Surrogate-model predictions

When a complex of Be substituting for Si and a Ru atom occupying a C site in 4H-SiC (P63mc) is calculated with ML-estimated HSE06, the binding energy with the Fermi level at the conduction band's bottom is 1.18 eV. When one Ta atom in place of a host Hf atom with the Cu_i defect as its nearest neighbour in m-HfO2 is calculated with ML-estimated HSE06 (remark: shallow levels aren't counted), the transition level above valence band (0/-1) is 4.84 eV.